ML-r2SCAN+rVV10 and r2SCAN predicts that LiBiTeSe (R3m, #160) has a highest LO frequency of the IR-active modes of 270 cm⁻¹. ML-r2SCAN and r2SCAN+rVV10 predicts that Cu(TlF4)2 (C2/c) has a highest LO frequency of the IR-active modes of 565 cm⁻¹.